Surrogate-model predictions

Compound	Symmetry	System	Functional	Result
AlN	-	magnesium–chlorine complex (Mg_Al–Cl_i)	surrogate DFT-HSE06	complex binding energy (neutral pair from neutral constituents, energy cost of separating the pair) 3.61 eV
sapphire (Al2O3)	-	nitrogen–chlorine complex (N_O–Cl_i)	surrogate DFT-HSE06	complex binding energy (neutral pair from neutral constituents, energy cost of separating the pair) 2.19 eV
bixbyite In2O3	Ia-3	aluminum–copper complex (Al_In–Cu_In)	ML-DFT-HSE06	complex binding energy (E_F at midgap, energy cost of separating the pair) 0.17 eV
alpha-quartz SiO2	-	silver–sulfur complex (Ag_Si–S_O)	estimated DFT-HSE06	complex binding energy (Ag_Si^{-} + S_O^{0} → (Ag_Si–S_O)^{-}, energy cost of separating the pair) 3.9 eV
monoclinic HfO2	P21/c	indium–vacancy complex (In_Hf–Va_Hf)	ML-predicted DFT-HSE06	complex binding energy (In_Hf^{0} + Va_Hf^{+} → (In_Hf–Va_Hf)^{+}, energy cost of separating the pair) 0.71 eV
hexagonal La2O3	P-3m1	Ta on La's site next to a vacancy of O	ML-predicted DFT-HSE06	complex binding energy (neutral pair from neutral constituents, energy cost of separating the pair) 0.42 eV
zinc-blende SiGe	F-43m	P on Ge's site next to Zn on Si's site, an ordered alloy	surrogate DFT-HSE06	complex binding energy (P_Ge^{+} + Zn_Si^{2-} → (P_Ge–Zn_Si)^{-}, energy cost of separating the pair) 1.17 eV
GaN	-	arsenic–chlorine complex (As_N–Cl_N)	ML-predicted DFT-HSE06	complex binding energy (As_N^{0} + Cl_N^{2+} → (As_N–Cl_N)^{2+}, energy cost of separating the pair) 0.03 eV
4H-SiC	-	aluminum–nitrogen complex (Al_Si–N_i)	surrogate DFT-HSE06	complex binding energy (Al_Si^{0} + N_i^{+} → (Al_Si–N_i)^{+}, energy cost of separating the pair) 1.39 eV
diamond cubic Si	Fd-3m	Be on Si's site next to P on Si's site	ML-predicted DFT-HSE06	complex binding energy (neutral pair from neutral constituents, energy cost of separating the pair) 2.27 eV
β-Ga2O3	C2/m	carbon–gallium complex (C_O–Ga_O)	estimated DFT-HSE06	complex binding energy (C_O^{0} + Ga_O^{3+} → (C_O–Ga_O)^{3+}, energy cost of separating the pair) 1.76 eV
monoclinic ordered Hf0.5Zr0.5O2	Pc	aluminum–vacancy complex (Al_Zr–Va_Zr), ordered alloy structure	ML-estimated DFT-HSE06	complex binding energy (Al_Zr^{0} + Va_Zr^{0} → (Al_Zr–Va_Zr)^{0}, energy cost of separating the pair) 1.13 eV
Si2N2O	Cmc21	Sr on Si's site next to interstitial Mn	ML-DFT-HSE06	complex binding energy (Sr_Si^{-} + Mn_i^{2+} → (Sr_Si–Mn_i)^{+}, energy cost of separating the pair) 3.17 eV
alpha-SnO	P4/nmm	iron–tellurium complex (Fe_Sn–Te_O)	surrogate DFT-HSE06	complex binding energy (E_F at the VBM, energy cost of separating the pair) 0.25 eV
diamond-cubic Ge	Fd-3m	Te on Ge's site next to interstitial Li	ML-DFT-HSE06	complex binding energy (Te_Ge^{2+} + Li_i^{+} + 2 e⁻ → (Te_Ge–Li_i)^{+}, energy cost of separating the pair) 0.06 eV
monoclinic ZrO2	P21/c	Ti on Zr's site next to Zn on Zr's site	surrogate DFT-HSE06	complex binding energy (Ti_Zr^{0} + Zn_Zr^{+} → (Ti_Zr–Zn_Zr)^{+}, energy cost of separating the pair) 0.31 eV